Machine-learning estimates, not calculations

According to ML-HSE06, a nearest-neighbor pair of a Cr_i interstitial and a B atom occupying a Hf site in HfO2 (Pca21) (remark: shallow levels aren't counted) has a transition level above valence band (+1/0) of 3.38 eV.